Estimates for ideal, clean interfaces

estimated r2SCAN+rVV10 predicts that Pm-3m NdB6(111) on Pm-3m CsCl(110) (remark: this method failed a lab check: work of separation) has a work of separation of 0.38 J/m².

estimated r2SCAN+rVV10 predicts that PdGa (110) on an Ag$_3$PO$_4$ (110) substrate (remark: this method failed a lab check: work of separation) has a work of separation of 1.98 J/m².

estimated r2SCAN+rVV10 predicts that Pnma PdGe(011) on Fm-3m HoTe(100) has a work of separation of 1.49 J/m².

estimated r2SCAN+rVV10 predicts that CuGaSe$_2$ (101) on a KCuO$_2$ (110) substrate has a work of separation of 0.35 J/m².

estimated r2SCAN+rVV10 gives BiOBr (001) on a PbSe (100) substrate a work of separation of 0.29 J/m².

estimated r2SCAN+rVV10 predicts that TiAl$_3$ (101) on a Pt$_3$Te$_4$ (0001) substrate has a work of separation of 1.55 J/m².

estimated r2SCAN+rVV10 gives InTe (111) on a TiB (101) substrate a work of separation of 2.74 J/m².

estimated r2SCAN+rVV10 predicts that fcc Co (100) on a Sc$_2$O$_2$S (0001) substrate (remark: this method failed a lab check: work of separation) has a work of separation of 1.34 J/m².

estimated r2SCAN+rVV10 gives ZrSi$_2$ (010) on a Pd$_4$S (001) substrate a work of separation of 4.85 J/m².

estimated r2SCAN+rVV10 predicts that Sc$_5$Ge$_3$ (10$\bar{1}$0) on a Cr$_2$AlC (0001) substrate has a work of separation of 4.02 J/m².

estimated r2SCAN+rVV10 gives LiH (100) on a CuBr (100) substrate a work of separation of 0.55 J/m².

estimated r2SCAN+rVV10 gives TiSi (001) on a CaMg$_2$N$_2$ (10$\bar{1}$1) substrate (remark: this method failed a lab check: work of separation) a work of separation of 1.87 J/m².

estimated r2SCAN+rVV10 predicts that Mo$_3$Si (110) on a tetragonal MoO$_2$ (100) substrate has a work of separation of 2.82 J/m².

estimated r2SCAN+rVV10 gives C2/m Sr2Ru3O10(100) on I4/mcm TiSb2(112) a work of separation of 2.47 J/m².

estimated r2SCAN+rVV10 gives Fe$_3$O$_4$ (100) on a HoTe (100) substrate a work of separation of 2.08 J/m².

estimated r2SCAN+rVV10 gives ZrNi$_3$ (10$\bar{1}$0) on a NbGa$_3$ (001) substrate a work of separation of 3.9 J/m².